{"formula": "ZnSnF6(01-12) (R-3)/SrBr2(001) (P4/n)", "xc": "ML-r²SCAN+rVV10 with HSE06 band edges", "valence band offset of the film with respect to the substrate [eV]": -3.72}
{"formula": "KAuO2(010) (Pmmm)/Te(10-10) (P3121)", "xc": "ML-r²SCAN+rVV10 with HSE06 band edges", "valence band offset of the film with respect to the substrate [eV]": -0.73}
{"formula": "C(111) (Fd-3m)/TlErS2(0001) (R-3m), coincidence cell 2", "xc": "ML-r²SCAN+rVV10 with HSE06 band edges", "remark": "4f levels left out", "valence band offset of the film with respect to the substrate [eV]": -1.57}
{"formula": "KCl(110) (Fm-3m)/Sc2O3(110) (Ia-3)", "xc": "ML-r²SCAN+rVV10 with HSE06 band edges", "valence band offset of the film with respect to the substrate [eV]": -0.97}
{"formula": "P63/mmc MoSe2(0001) on Imma Zn2SnO4(001) [spinel (100)]", "xc": "ML-r²SCAN+rVV10 with HSE06 band edges", "valence band offset of the film with respect to the substrate [eV]": 0.89}
{"formula": "ThS2(001) (Pnma)/Al2O3(0001) (R-3c)", "xc": "ML-r²SCAN+rVV10 with HSE06 band edges", "valence band offset of the film with respect to the substrate [eV]": 2.94}
{"formula": "P63/mmc MoSe2(0001) on F-43m HfPdSn(110)", "xc": "ML-r²SCAN+rVV10 with HSE06 band edges", "valence band offset of the film with respect to the substrate [eV]": -0.55}
{"formula": "I4/mmm Ba4Sb2O(001) on P63mc ZnO(11-20)", "xc": "ML-r²SCAN+rVV10 with HSE06 band edges", "valence band offset of the film with respect to the substrate [eV]": 2.57}